Estimated by a model fitted to DFT

[surrogate r²SCAN+rVV10] AlB2-type YSi2(11-20) grown on cubic Rb2SnCl6(111) (remark: this method failed a lab check: work of separation): work of separation = 0.56 J/m²
[surrogate r²SCAN+rVV10] Fm-3m ErAs(100) on Aem2 Bi2TeO5(100) (remark: this method failed a lab check: work of separation): work of separation = 0.95 J/m²
[surrogate r²SCAN+rVV10] hexagonal PtSn(10-11) grown on rhombohedral La2GeI2(0001) (remark: this method failed a lab check: work of separation): work of separation = 0.51 J/m²
[surrogate r²SCAN+rVV10] C2/m TaAs2(20-1) on R-3 Y6WO12(11-20) (remark: this method failed a lab check: work of separation): work of separation = 0.83 J/m²
[surrogate r²SCAN+rVV10] cubic Li2S(110) grown on tetragonal InGaP2(112) [zincblende (110)]: work of separation = 1.21 J/m²
[surrogate r²SCAN+rVV10] tetragonal ZrH2(101) grown on hexagonal NbN(10-12): work of separation = 3.5 J/m²
[surrogate r²SCAN+rVV10] TaN(10-11) [P-6m2] grown on α-W(110): work of separation = 4.76 J/m²
[surrogate r²SCAN+rVV10] antiperovskite Ti3InN(100) grown on α-Al(111): work of separation = 2.73 J/m²
[surrogate r²SCAN+rVV10] tetragonal Ta3B2(100) grown on rhombohedral LaCuO2(01-12) (remark: this method failed a lab check: work of separation): work of separation = 2.39 J/m²
[surrogate r²SCAN+rVV10] cubic HfN(100) grown on trigonal Hf2N2S(0001) (remark: this method failed a lab check: work of separation): work of separation = 2.32 J/m²
[surrogate r²SCAN+rVV10] tetragonal CuInS2(110) grown on orthorhombic La2TiO5(001): work of separation = 1.3 J/m²
[surrogate r²SCAN+rVV10] bcc Mo(111) grown on rhombohedral Y2C(0001): work of separation = 2.67 J/m²
[surrogate r²SCAN+rVV10] P63/mmc AgAlO2(10-10) on Fm-3m CsF(100): work of separation = 0.32 J/m²
[surrogate r²SCAN+rVV10] α-Al(110) grown on monoclinic SrBi2O4(100) (remark: this method failed a lab check: work of separation): work of separation = 0.61 J/m²
[surrogate r²SCAN+rVV10] orthorhombic Pt3Ge2(001) grown on rhombohedral Bi4Se3(0001): work of separation = 0.77 J/m²
[surrogate r²SCAN+rVV10] MoSi2-type TaNi2(110) grown on cubic Ge(100) (remark: this method failed a lab check: work of separation): work of separation = 2.72 J/m²
[surrogate r²SCAN+rVV10] R-3 ZnTiO3(10-14) on C2/c LiTa3O8(110): work of separation = 1.08 J/m²
[surrogate r²SCAN+rVV10] tetragonal CoPt(101) grown on α-W(111): work of separation = 4.73 J/m²
[surrogate r²SCAN+rVV10] R-3 SbI3(0001) on P42/nmc HfO2(101): work of separation = 0.34 J/m²
[surrogate r²SCAN+rVV10] Fd-3m Ca2Ta2O7(110) on P42/mmc PtS(101): work of separation = 0.49 J/m²
[surrogate r²SCAN+rVV10] cubic HfW2(100) grown on tetragonal Nb3Si2(100): work of separation = 4.85 J/m²
[surrogate r²SCAN+rVV10] Cmce CoGe2(110) on Cmcm NbB(010): work of separation = 4.45 J/m²
[surrogate r²SCAN+rVV10] cubic ZrMo2(111) grown on orthorhombic Ag2GeO3(010) (remark: this method failed a lab check: work of separation): work of separation = 4.34 J/m²
[surrogate r²SCAN+rVV10] bct Pa(101) grown on orthorhombic TiGe2(111): work of separation = 3.27 J/m²
[surrogate r²SCAN+rVV10] monoclinic Ni5Ge3(100) grown on face-centered cubic Ag(100): work of separation = 2.34 J/m²
[surrogate r²SCAN+rVV10] Fm-3m LaH2(111) on I4/mcm Zr2Ni(110): work of separation = 1.97 J/m²
[surrogate r²SCAN+rVV10] α-Ga(001) grown on tetragonal Ca4As2O(101) (remark: this method failed a lab check: work of separation): work of separation = 1.25 J/m²
[surrogate r²SCAN+rVV10] matlockite-type PbBrF(001) grown on cubic InAs(100): work of separation = 0.49 J/m²
[surrogate r²SCAN+rVV10] L12 VRh3(110) grown on hexagonal YB2(10-11): work of separation = 4.11 J/m²
[surrogate r²SCAN+rVV10] Al(001) on Y2SiO5(001) (X2 oxyorthosilicate structure) (remark: this method failed a lab check: a work of adhesion's change between two substrates): work of separation = 0.91 J/m²
[surrogate r²SCAN+rVV10] trigonal Hf2N2S(0001) grown on orthorhombic Ag2GeS3(100): work of separation = 0.57 J/m²
[surrogate r²SCAN+rVV10] Pm-3m Na3OCl(110) on P42/nmc HfO2(101): work of separation = 0.53 J/m²